tetragonal NbP(001) on top of orthorhombic SrCaSi(100) by ML-r2SCAN+rVV10 (remark: this method failed a lab check) → work of separation 1.78 J/m²
monoclinic HfS₃(001) covered by M-LiTa₃O₈(110) by ML-r2SCAN+rVV10 with HSE06 band edges → valence-band offset (LiTa₃O₈ minus HfS₃) -2.46 eV
In0.5625Al0.3125Ga0.125As/In0.375Al0.625As on ZnSe(001) by ML-HSE06 + SOC (remark: this method failed a lab check) → conduction-band offset (In₀.₃₇₅Al₀.₆₂₅As minus In₀.₅₆₂₅Al₀.₃₁₂₅Ga₀.₁₂₅As) 0.37 eV
EuCu₉Sn₄ (I4/mcm) by ML-r2SCAN → shear modulus 47.8 GPa
AuZr₅S₁₀ (C222₁) by ML-r2SCAN → plasma frequency ωp 1.74 eV
YMg3Zn8 (R3m), (01-18) surface by ML-r2SCAN → WF 3.99 eV
Fe₀.₁₈Si₀.₁₆B₀.₂₂N₀.₄₄ glass by ML-r2SCAN (remark: a learned potential made the glass) → ρ 3.37 g/cm3
dysprosium fluorosulfide(1 0 0) surface (P4/nmm), from the bulk band edges by ML-r2SCAN (remark: 4f levels left out) → IP 5.90 eV
KAlTeS (Cc) by ML-HSE06 → predicted band gap 3.53 eV
Mn₂Ru₃Al (Cmmm), single Al ↔ Mn site swap, charge: 0 by ML-r2SCAN → defect formation energy E_form of a closely spaced antisite pair 0.13 eV
amorphous Si79Mg9B7Al5 oxynitride with 8% N by ML-r2SCAN+rVV10 (remark: a learned potential made the glass) → formation energy per atom -2.76 eV per atom
Al2Th4N3 (P-3m1), (01-12) surface by ML-r2SCAN → surface formation energy 1.01 J/m²
Zn2Mn8O15 (P-1) by ML-r2SCAN → hole effective mass mh* 3.5 m₀
Sr₂OCl₂ (Ibam) by ML-evGW0 → predicted band gap 6.49 eV
Pd(ClO₃)₂ (P2₁/c), N at the O position by ML-HSE06 (remark: further charges may be stable) → (+/0) defect level above the top of the valence band 0.52 eV
GaN/MgZnO (Mg fraction 0.25) interface, (10−10) orientation, at the in-plane lattice constant of GaN by ML-HSE06 + SOC (remark: this method failed a lab check) → valence-band offset (GaN minus Mg₀.₂₅Zn₀.₇₅O) 0.17 eV
HfMn₃Rh₄ (Fmm2) by ML-r2SCAN → formation energy from the elements -0.60 eV per atom
TbCoSi₃ (I4mm) by ML-r2SCAN → shear modulus 79 GPa
Ta₀.₃₇Sr₀.₃₄Si₀.₂₉O₁.₈₅ glass by ML-r2SCAN (remark: a learned potential made the glass) → predicted electronic gap counting tail states 4.03 eV
copper, dilute Ru impurity by ML-r2SCAN → solution energy referenced to the solute's elemental chemical potential 1.06 eV
Mn₂GeV₃(TaO₄)₆ (P1) by ML-r2SCAN+U → shear modulus 82 GPa
NbZr₅N₃(1 1 2) surface (C2/m) by ML-r2SCAN → WF 3.46 eV
HfCrC2 (I422) by ML-r2SCAN → shear modulus 170 GPa
Sc₆GeAs₅ (C2/m) by ML-PBEsol → formation energy from the elements -1.30 eV per atom
Mg₂(BO₃)F (Pnma) by ML-r2SCAN → shear modulus 65 GPa
rhombohedral Ga₂O₃(01-12) covered by orthorhombic Ca₃VN₃(001) by ML-r2SCAN+rVV10 with HSE06 band edges → valence-band offset (Ca₃VN₃ minus Ga₂O₃) 3.00 eV
PbTi₀.₂₅Ge₀.₇₅O₃/CaZrO₃ interface, (001) orientation, at the in-plane lattice constant of SrTiO₃ by an ML model of a dielectric-dependent hybrid + SOC (remark: this method failed a lab check) → conduction-band offset (CaZrO₃ minus PbTi₀.₂₅Ge₀.₇₅O₃) 2.33 eV
Sc₆Ir₅(1 1 2) surface (Immm) by ML-r2SCAN → WF 3.62 eV
zinc selenate (Pnma), single O ↔ Se site swap, charge: 0 by ML-r2SCAN → defect formation energy E_form of a closely spaced antisite pair 7.97 eV
W(110) bonded to zircon-structured ScPO₄(100) by ML-r2SCAN+rVV10 with HSE06 band edges → Schottky barrier to the conduction band 2.06 eV
amorphous In51Si23Ga16Sn10 oxide by ML-r2SCAN+rVV10 (remark: a learned potential made the glass) → ρ 5.56 g/cm3
Y₁₈NbTe₁₀Se₃S₈ (P-6m2) by ML-HSE06 → predicted band gap 0.00 eV